Values estimated by a neural network for materials that may not exist (not first-principles results):

ML-r2SCAN+rVV10 predicts that orthorhombic AlO₂H(100) on top of post-perovskite CaPtO₃(110) (remark: this method failed a lab check) has an interfacial work of separation of 1.39 J m⁻².
ML-r2SCAN+rVV10 with HSE06 band edges gives Sr(111) on Y2SiO5(001) (X2 oxyorthosilicate structure) a Schottky barrier height for electrons of 1.75 eV.
ML-hybrid DFT (HSE06) gives orthorhombic Al₂CdGeN₄ (#49) a predicted VBM–CBM gap of 3.41 eV.
ML-HSE06 + spin-orbit coupling predicts that the Ge/Si₀.₇₁₈₇₅Ge₀.₂₈₁₂₅ interface (substrate: Si(001)) (remark: this method failed a lab check) has a valence-band edge of the first layer above that of the second layer of 0.77 eV.
ML-hybrid DFT (HSE06) predicts that antimony incorporated on the tin sublattice in orthorhombic Sn₂SiS₆ (#72) (remark: further charges may be stable) has an E(0/+) - E_VBM of 1.45 eV.
ML-DFT (r2SCAN) gives La5Mg2O6 (P63/mmc) an enthalpy of formation of -2.76 eV atom⁻¹.
ML-r2SCAN+rVV10 predicts that amorphous Mg70W14N16 at 2.158 g/cm³ (remark: a learned potential made the glass) has a Young's modulus of 70 GPa.
ML-DFT (r2SCAN) gives InCoH10C16N6 (P-1) (remark: without LO-TO splitting) a top zone-centre optical mode of 3234 cm⁻¹.
ML-DFT (r2SCAN) predicts that a neutral hafnium monovacancy in cubic Hf₃Ti₄ (#221) (Hf-rich growth conditions) has an E_form of 2.44 eV.
ML-DFT (r2SCAN) gives orthorhombic ZnCa₂BaO₄ (#63) an effective mass of a hole (m*_h) of 2.69 m_0.
ML-HSE06 + spin-orbit coupling predicts that the In₀.₆₂₅Al₀.₀₆₂₅Ga₀.₃₁₂₅As/InAs₀.₅₆₂₅P₀.₄₃₇₅ interface (substrate: AlP(110)) (remark: this method failed a lab check) has a conduction-band edge of the second layer above that of the first layer of -0.09 eV.
ML-DFT (r2SCAN) predicts that monoclinic AuFeSc₄ (#15) has a predicted VBM–CBM gap of 0.00 eV.
ML-hybrid DFT (HSE06) gives Mg4Cu2Ga5 (P2/m) a predicted VBM–CBM gap of 0.00 eV.
ML-r2SCAN+rVV10 gives orthorhombic FeAl₆(100) on top of trigonal Co₂AlSi₂(0001) (remark: this method failed a lab check) an interfacial work of separation of 2.62 J m⁻².
ML-r2SCAN+rVV10 predicts that the orthorhombic AuAlO₃ (100) surface (#62) has an IP of 6.89 eV.
ML-DFT (r2SCAN) gives cubic GaRuAu₆ (#200) a predicted VBM–CBM gap of 0.00 eV.
ML-HSE06 + spin-orbit coupling gives the In₀.₁₈₇₅Al₀.₆₂₅Ga₀.₁₈₇₅As/Al₀.₁₈₇₅Ga₀.₈₁₂₅As₀.₆₂₅P₀.₃₇₅ interface (substrate: GaAs(001)) (remark: this method failed a lab check) a conduction-band edge of the second layer above that of the first layer of 0.03 eV.
ML-r2SCAN+rVV10 gives Heusler Co₂FeSi(100) on top of tetragonal CuBSe₂(101) (remark: this method failed a lab check) an interfacial work of separation of 2.39 J m⁻².
ML-r2SCAN with hybrid band edges gives the GaN–amorphous La₀.₉Ba₀.₁O₁.₄₅ interface (remark: a learned potential made the glass; this method failed a lab check) an electron tunneling barrier of 1.61 eV.
ML-DFT (r2SCAN) predicts that the tetragonal ordered GaSb₀.₅As₀.₅ (114) surface (#115) has an IP of 4.89 eV.
ML-r2SCAN+rVV10 gives Cmc21 K2Se3(010) on I-42d CuGaSe2(110) (remark: this method failed a lab check) an interfacial work of separation of 0.50 J m⁻².
ML-r2SCAN on a learned potential's paths predicts that interstitial vanadium diffusion in cubic V₃Ga (vanadium-gallium) (#223) (path: the easiest) has a diffusion energy barrier of 0.17 eV.
ML-r2SCAN+U gives SnV3O8 (Cm) an effective mass of a hole (m*_h) of 5.4 m_0.
ML-r2SCAN+rVV10 with HSE06 band edges predicts that cubic LaAlO₃(110) on top of rhombohedral CdCN₂(01-12) has a valence-band edge of the film above that of the substrate of -1.02 eV.